ML-HSE06 gives the yttrium vacancy in Y2O3 in Ia-3 (remark: further charges may be stable) a (0/1+) defect level above the top of the valence band of 1.14 eV.
ML-HSE06 gives Pr on Cd's site in CdInPSe in R3m (remark: further charges may be stable; 4f levels left out) a (0/1+) defect level above the top of the valence band of 1.37 eV.
ML-r2SCAN with HSE06 band edges gives a tungsten-on-tantalum substitution in TaLaSr2O6 in P21/c (remark: further charges may be stable) a (0/1+) defect level above the top of the valence band of 3.99 eV.
ML-DD-RSH-CAM predicts that Br on Se's site in Al4C2SeS in I-4 (remark: further charges may be stable) has a (0/1+) defect level above the top of the valence band of 2.52 eV.